Machine-learning estimates, not calculations

Calculations on a complex of sodium on the gallium site and carbon on the nitrogen site (Na_Ga–C_N) in gallium(III) nitride with ML-estimated HSE06 yield a complex binding energy for (C_N–Na_Ga) (q = +4) from C_N (q = +3) + Na_Ga (q = +1) (energy released on pairing) of 4.97 eV. With surrogate HSE06, we obtain for Nb on In's site next to interstitial Na in zinc-blende InP (F-43m) a complex binding energy for neutral defects (energy released on pairing) of 0.17 eV. Calculations on a complex of carbon on the aluminum site and boron on the aluminum site (C_Al–B_Al) in α-aluminium oxide with ML-HSE06 (remark: shallow levels aren't counted) yield a (3−/4−) defect level below the bottom of the conduction band of 1.46 eV. Calculations on a complex of scandium on the zirconium site and nickel on the zirconium site (Sc_Zr–Ni_Zr) in monoclinic zirconium oxide with ML-HSE06 yield a complex binding energy for (Ni_Zr–Sc_Zr) (q = -4) from Ni_Zr (q = -3) + Sc_Zr (q = -1) (energy released on pairing) of -0.36 eV.